crystal & space group & theory & hole effective mass m$_h$* [m0] \\
\hline
NaOH·H$_2$O & Pbca, orthorhombic & ML-r2SCAN+rVV10 & 12.9 \\
Sr2CaMg3Ti2O10 & Cmc21 & ML-r²SCAN & 2.80 \\
La2LiGaTe5 & Cmc21 & ML-r2SCAN+rVV10 & 0.71 \\
Rb$_2$TiTe$_3$O$_{12}$ & R$\bar{3}$m, rhombohedral & ML-r²SCAN & 2.84 \\
Al8HfO14 & Pmc21 & ML-r²SCAN & 6.6 \\
Li$_3$Co$_4$Si$_3$BiO$_{15}$ & Cc, monoclinic & ML-r²SCAN & 11.0 \\
NaLi$_3$SnSeS$_3$ & P$\bar{4}$3m, cubic & ML-r²SCAN & 1.78 \\
RbCr$_3$(SO$_4$)$_2$(OH)$_6$ & P$\bar{1}$, triclinic & ML-r2SCAN+U & 11.2 \\
Ca$_2$Ta$_2$Ti$_9$MnO$_{25}$ & P1, triclinic & ML-r2SCAN+U & 28.5 \\
Cs$_2$NaTlBi$_2$ & Ibam, orthorhombic & ML-r2SCAN+rVV10 & 0.73 \\
LaZnSbO & P4/nmm, tetragonal & ML-r²SCAN & 0.34 \\
Li$_9$V$_5$Si$_2$O$_{16}$ & P$\bar{1}$, triclinic & ML-r2SCAN+U & 12.0 \\
Ti12Sn3SiO32 & C2 & ML-r²SCAN & 4.8 \\
K$_3$Sn$_3$H$_{16}$C$_{26}$O$_{16}$F$_7$ & Cc, monoclinic & ML-r2SCAN+rVV10 & 13.5 \\
BaHo$_2$S$_4$ & Pnma, orthorhombic & ML-r2SCAN+rVV10 & 0.95 \\
KNaOsF$_6$ & P312, trigonal & ML-r²SCAN & 34 \\
Y11CrF36 & P1 & ML-r²SCAN & 48 \\
ZnCoGe2O6 & P21/c & ML-r2SCAN+U & 13.9 \\
BaSi$_2$P$_2$ & P4$_2$mc, tetragonal & ML-r²SCAN & 0.45 \\
K$_2$CeGeTe$_4$ & P2/m, monoclinic & ML-r2SCAN+rVV10 & 1.27 \\
Sr$_3$TaF$_{11}$ & P2$_1$/c, monoclinic & ML-r2SCAN+rVV10 & 18.2 \\
CsRb$_2$Sm$_2$Ga$_2$H$_{17}$ & P2/c, monoclinic & ML-r²SCAN & 2.05 \\
Rb$_7$Cd$_3$Br$_{13}$ & I4/mcm, tetragonal & ML-r2SCAN+rVV10 & 6.5 \\
Ta$_2$SiO$_7$ & P$\bar{1}$, triclinic & ML-r2SCAN+rVV10 & 4.0 \\
MgGa$_8$V$_7$O$_{24}$ & P$\bar{3}$m1, trigonal & ML-HSE & 6.4 \\
Nd$_3$BiO$_6$ & R$\bar{3}$, rhombohedral & ML-r²SCAN & 3.3 \\
LaBiZnO$_4$ & P2$_1$, monoclinic & ML-r2SCAN+rVV10 & 2.59 \\
BaCaMgSi$_2$O$_7$ & P2$_1$, monoclinic & ML-r²SCAN & 6.8 \\
Na$_2$TeV$_2$O$_6$ & C2/m, monoclinic & ML-r2SCAN+U & 3.9 \\
AgPb$_6$SO$_6$F$_7$ & P2$_1$, monoclinic & ML-r²SCAN & 8.0 \\
cubic stannic pyrophosphate & Pa$\bar{3}$, cubic & ML-r²SCAN & 9.3 \\
C$_7$H$_2$NBr$_2$Cl & P2$_1$/m, monoclinic & ML-r2SCAN+rVV10 & 3.6 \\